| Crystal | Space group | Case | Theory | Remark | Result |
|---|---|---|---|---|---|
| trigonal Bi₄In₂S₉ | P-3c1, trigonal | interstitial H atom, at the defect's most favorable μ limit | ML-r²SCAN+rVV10 with HSE06 band edges | further charges may be stable | formation energy with the Fermi level at midgap 0.82 eV |
| tetragonal Cd₂TeSe | P-4m2, tetragonal | substitutional N on the Se site | an ML model of the study of a defect (r²SCAN+rVV10, against HSE06's band edges) | further charges may be stable | defect formation energy (DFE) with E_F at the center of the band gap, under defect-favoring growth conditions 2.93 eV |
| CaSn3Ta2O12 | P2/c | interstitial H | an ML model of the study of a defect (r²SCAN, against HSE06's band edges) | further charges may be stable | defect formation energy (DFE) with E_F at the center of the band gap, under defect-favoring growth conditions -0.25 eV |
| rhombohedral InSiS | R-3m, rhombohedral | interstitial H atom | an ML model of the study of a defect (r²SCAN+rVV10, against HSE06's band edges) | further charges may be stable | defect formation energy (DFE) with E_F at the center of the band gap, under defect-favoring growth conditions 1.51 eV |
| orthorhombic Rb₂UO₂(P₂O₇) | Pmmn, orthorhombic | substitutional I on the O site, at the defect's most favorable μ limit | ML-r²SCAN with HSE06 band edges | further charges may be stable | formation energy with the Fermi level at midgap 1.57 eV |
| orthorhombic K₃LiGeO₄ | Pbca, orthorhombic | substitutional F on the O site, at the defect's most favorable μ limit | ML-r²SCAN with HSE06 band edges | further charges may be stable | formation energy with the Fermi level at midgap 0.70 eV |
| rhombohedral RbYTe₂ | R-3m, rhombohedral | interstitial Rb, at the defect's most favorable μ limit | ML-r²SCAN+rVV10 with HSE06 band edges | further charges may be stable | formation energy with the Fermi level at midgap 1.38 eV |
| orthorhombic magnesium gallate | Imma, orthorhombic | substitutional Al on the Mg site, at the defect's most favorable μ limit | ML-r²SCAN with HSE06 band edges | further charges may be stable | formation energy with the Fermi level at midgap -1.42 eV |
| rhombohedral aluminum orthoborate | R-3c, rhombohedral | interstitial Zn atom, at the defect's most favorable μ limit | ML-r²SCAN with HSE06 band edges | further charges may be stable | formation energy with the Fermi level at midgap 5.43 eV |
| tetragonal InAlSb₂ | I-42d, tetragonal | interstitial H atom | an ML model of the study of a defect (r²SCAN, against HSE06's band edges) | further charges may be stable | defect formation energy (DFE) with E_F at the center of the band gap, under defect-favoring growth conditions 1.78 eV |
| orthorhombic TlTaS₃ | Pnma, orthorhombic | substitutional As on the S site, at the defect's most favorable μ limit | ML-r²SCAN with HSE06 band edges | further charges may be stable | formation energy with the Fermi level at midgap 1.04 eV |
| Zn3GaP2S9 | P21 | N on S's site | an ML model of the study of a defect (r²SCAN, against HSE06's band edges) | further charges may be stable | defect formation energy (DFE) with E_F at the center of the band gap, under defect-favoring growth conditions 1.69 eV |
| triclinic Ga₇InO₁₂ | P-1, triclinic | interstitial In, at the defect's most favorable μ limit | ML-r²SCAN with HSE06 band edges | further charges may be stable | formation energy with the Fermi level at midgap 1.44 eV |
| tetragonal strontium titanate | I4/mcm, tetragonal | substitutional La on the Sr site | an ML model of the study of a defect (r²SCAN, against HSE06's band edges) | further charges may be stable | defect formation energy (DFE) with E_F at the center of the band gap, under defect-favoring growth conditions -1.82 eV |
| tetragonal zinc germanium arsenide | I-42d, tetragonal | substitutional C on the As site, at the defect's most favorable μ limit | ML-r²SCAN with HSE06 band edges | further charges may be stable | formation energy with the Fermi level at midgap 2.00 eV |
| rhombohedral BeZrN₂ | R-3m, rhombohedral | interstitial N, at the defect's most favorable μ limit | ML-r²SCAN with HSE06 band edges | further charges may be stable | formation energy with the Fermi level at midgap 3.41 eV |
| monoclinic Si₃O₄ | C2, monoclinic | interstitial O, at the defect's most favorable μ limit | ML-r²SCAN with HSE06 band edges | further charges may be stable | formation energy with the Fermi level at midgap 1.57 eV |
| monoclinic In₃AsP₂ | Cc, monoclinic | substitutional N on the P site, at the defect's most favorable μ limit | ML-r²SCAN+rVV10 with HSE06 band edges | further charges may be stable | formation energy with the Fermi level at midgap 1.57 eV |
| orthorhombic Sc₂SeS₂ | Immm, orthorhombic | substitutional Cl on the S site, at the defect's most favorable μ limit | ML-r²SCAN with HSE06 band edges | further charges may be stable | formation energy with the Fermi level at midgap -0.26 eV |
| TeMoO6 | Amm2 | O vacancy, in the growth that favours it most | ML-r²SCAN with HSE06 band edges | further charges may be stable | formation energy with the Fermi level at midgap 0.35 eV |
| trigonal BaGeTeO₆ | P312, trigonal | substitutional N on the Ge site, at the defect's most favorable μ limit | ML-r²SCAN with HSE06 band edges | further charges may be stable | formation energy with the Fermi level at midgap 5.08 eV |
| orthorhombic Sr₂Ga₂Te₅ | Pna2₁, orthorhombic | substitutional Cu on the Ga site | an ML model of the study of a defect (r²SCAN, against HSE06's band edges) | further charges may be stable | defect formation energy (DFE) with E_F at the center of the band gap, under defect-favoring growth conditions 0.51 eV |
| BaZr2O5 | Pnma | N on O's site, in the growth that favours it most | ML-r²SCAN with HSE06 band edges | further charges may be stable | formation energy with the Fermi level at midgap 1.43 eV |
| monoclinic Na₂CdSnSeS₃ | Cm, monoclinic | Se vacancy, at the defect's most favorable μ limit | ML-r²SCAN+rVV10 with HSE06 band edges | further charges may be stable | formation energy with the Fermi level at midgap 1.28 eV |
| Al4SnSe7 | Pc | Si on Al's site, in the growth that favours it most | ML-r²SCAN+rVV10 with HSE06 band edges | further charges may be stable | formation energy with the Fermi level at midgap 0.72 eV |
| trigonal Sr₅Si₂P₂N₄ | P-3, trigonal | interstitial H atom, at the defect's most favorable μ limit | ML-r²SCAN+rVV10 with HSE06 band edges | further charges may be stable | formation energy with the Fermi level at midgap 0.68 eV |
| trigonal BiAlSeO₆ | P312, trigonal | substitutional Mg on the Al site, at the defect's most favorable μ limit | ML-r²SCAN with HSE06 band edges | further charges may be stable | formation energy with the Fermi level at midgap -0.13 eV |
| Cu2InAlSeS3 | P1 | N on Se's site | an ML model of the study of a defect (r²SCAN, against HSE06's band edges) | further charges may be stable | defect formation energy (DFE) with E_F at the center of the band gap, under defect-favoring growth conditions 2.26 eV |
| Ge2S3 | Pnma | P on S's site, in the growth that favours it most | ML-r²SCAN+rVV10 with HSE06 band edges | further charges may be stable | formation energy with the Fermi level at midgap 0.78 eV |
| orthorhombic silver thiophosphate | Pmn2₁, orthorhombic | interstitial Li atom, at the defect's most favorable μ limit | ML-r²SCAN with HSE06 band edges | further charges may be stable | formation energy with the Fermi level at midgap 0.98 eV |
| Bi2Mo3O12 | P21/c | Nb on Mo's site, in the growth that favours it most | ML-r²SCAN with HSE06 band edges | further charges may be stable | formation energy with the Fermi level at midgap 1.46 eV |
| tetragonal Mg₂CdS₃ | I4/mmm, tetragonal | S vacancy, at the defect's most favorable μ limit | ML-r²SCAN+rVV10 with HSE06 band edges | further charges may be stable | formation energy with the Fermi level at midgap 0.60 eV |